# A fitted model's guesses for materials that may not exist (not simulated directly)

Calculations on amorphous Si57Ti36Sr7 oxynitride with 6% N with ML-r2SCAN (remark: a learned potential made the glass) yield a predicted gap with tail states of 2.7 eV.
With ML-r2SCAN with HSE06 band edges, we obtain for an O-site vacancy (VO) in Sr6MgZr(BO3)6 (R-3) (remark: further charges may be stable) a transition level above valence band (0/-1) of 5.5 eV.
Calculations on Hf4Se2N (Fd-3m) with ML-r2SCAN yield a formation energy of -1.2 eV per atom.
Calculations on HgCrO4 (Pnma) with ML-r2SCAN yield a mean lattice thermal conductivity with one isotope of each element at 300 K by the Boltzmann equation in r2SCAN of 1.0 W/(m K).
With an ML model of the study of a defect (r2SCAN+rVV10, against HSE06's band edges), we obtain for a Si-on-As substitution (SiAs) in MgIn2SnAs4 (I-42m) (remark: further charges may be stable) a defect's formation energy in mid-gap, under the growth that favours it of 1.7 eV.
Calculations on K2WO4 (111) (Pnma) with ML-r2SCAN+rVV10 yield an ionization energy of 5.8 eV.
Calculations on monolayer MoSi2N4 on NiTe2 with ML-r2SCAN+rVV10 yield a unrelaxed work of separation of 0.3 J/m².
Calculations on a F-on-Se substitution (FSe) in Cu3NbSe2S2 (Cmm2) with ML-r2SCAN with HSE06 band edges (remark: further charges may be stable) yield a transition level above valence band (+1/0) of 1.5 eV.
With ML-r2SCAN with HSE06's shift, we obtain for amorphous Hf45Si32Ge23 oxide (remark: a learned potential made the glass; this method failed a lab check) a predicted Tauc gap of 5.7 eV.
With ML-r2SCAN, we obtain for Sr4MgPd4Au13 (P312) a formation energy of -0.6 eV per atom.
With ML-r2SCAN, we obtain for Cu2RhSe4 (11-1) (P2/m) a surface energy of 0.4 J/m².
Calculations on YGa11N12 (Cm) with ML-r2SCAN yield an electronic permittivity by r2SCAN of 5.7.
Calculations on crystalline Ti3AlC4 on amorphous SiO2 with ML-r2SCAN (remark: a learned potential made the glass; this method failed a lab check) yield an effective work function of 3.6 eV.
With ML-r2SCAN, we obtain for amorphous silicon yttrium oxynitride (Si0.83Y0.17O0.841N0.716) (remark: a learned potential made the glass) a static dielectric constant of 9.
With ML-r2SCAN, we obtain for Sc3Zr3MnAs2 (P4mm) a plasma frequency of 2.5 eV.
With ML-r2SCAN, we obtain for Hf10AuSn7 (P-31m) a phonon-limited resistivity at 300 K of 74 μΩ cm.